Values estimated by a neural network for known or invented materials.

ML-r²SCAN run on amorphous SiO₂/HfO₂ stack with an oxide layer whose cations are 50% neodymium and 50% molybdenum (remark: a learned potential made the glass; this method failed a lab check; the HfO2 is largely crystalline) finished: ΔVt = -0.38 V
ML-r²SCAN run on amorphous SiO₂/HfO₂ with a dipole layer of Al oxide (3.6×10¹⁴ cations/cm²) (remark: a learned potential made the glass; this method failed a lab check; the HfO2 is largely crystalline) finished: ΔVt = 0.20 V
ML-r²SCAN run on amorphous SiO₂/HfO₂ stack with an oxide layer whose cations are 50% samarium and 50% radium at a combined areal density of 3.6×10¹⁴ cm⁻² (remark: a learned potential made the glass; this method failed a lab check; the HfO2 is largely crystalline) finished: ΔVt = -0.84 V
ML-r²SCAN run on amorphous SiO₂/HfO₂ stack with an oxide layer whose cations are 75% polonium and 25% barium (remark: a learned potential made the glass; this method failed a lab check; the HfO2 is largely crystalline) finished: ΔVt = -1.05 V